Please note that all values here are machine-learned estimates of the indicated method's results, not actual calculations or measurements. Some random noise has been added.

ML-HSE06 puts the E_bind for neutral defects (positive means attraction) for the Al(Ge)-Cr(Ge) complex in diamond-cubic Ge at 0.1 eV.
Within the ML-HSE06 approximation, the sequential binding energy (energy with which the preformed neutral cluster holds one further neutral interstitial) for the defect in Ge made by adding an extra Fe atom between lattice sites to a vacancy with one Sn on neighbouring lattice sites takes the value 3.1 eV.
For reference, the ML-HSE06 binding energy (positive if they attract) (between neutral defects) for S on Ge's site next to W on Si's site in zinc-blende SiGe (F-43m, an ordered alloy) is about 2.4 eV.
ML-HSE06 predicts the interstitial-to-cluster binding energy for Si containing interstitial O attached to the dopant-decorated vacancy Be2V (remark: all defects neutral) to be 2.8 eV.
Using ML-HSE06, we find that the binding energy (positive if they attract) (between neutral defects) for the complex formed by the hafnium interstitial and the manganese interstitial in zincblende SiGe (ordered alloy) is 1.4 eV.
In this work, the total association energy (energy released when the vacancy and all dopants come together, all species neutral) for a vacancy with one Mg and two P on neighbouring lattice sites in diamond cubic Si (Fd-3m) at the ML-HSE06 level is 5.9 eV.
With ML-HSE06, the binding energy for neutral pair from neutral constituents (positive if bound) for a substitutional Li impurity adjacent to interstitial Cu in α-germanium is 1.54 eV.
The ML-HSE06 E$_{bind}$ (neutral pair from neutral constituents, positive = bound) for a Se$_\text{Si}$-Pt$_\text{i}$ pair in zincblende SiGe (ordered alloy phase) is 1.33 eV.
With the ML-HSE06 functional, the binding energy (positive if they attract) (between neutral defects) for a complex of a manganese substitutional and a copper interstitial defect (Mn_Si–Cu_i) in Si-I works out to 1.78 eV.
Checked the ML-HSE06 binding energy for neutral defects (positive = bound) for the Ni-Sc pair (Ni_{Si}–Sc_{i}) in Si (elemental silicon) and got 1.9 eV.
Note that the ML-HSE06 binding energy (positive if they attract) (between neutral defects) for a pair made of a Ge monovacancy and Pt incorporated on the Ge sublattice in zinc-blende SiGe (F-43m, cubic, ordered alloy structure) is about 1.9 eV.
If you need the binding energy of the complex (neutral defects, isolated defects minus complex) for a complex of a Ca substitutional on Ge and an O substitutional on Si in zinc-blende Si0.5Ge0.5 (F-43m, No. 216, an ordered alloy), ML-HSE06 gives about 3.7 eV.
